Estimated by a model fitted to DFT

Formula & System & Method & Remark & Ε(+1/0) above the valence band maximum [eV] \\
\hline
polar orthorhombic HfO2 & Al on the Hf sublattice with an extra O atom between lattice sites as its nearest neighbour & ML-predicted HSE06 & shallow levels aren't counted & 1.35 \\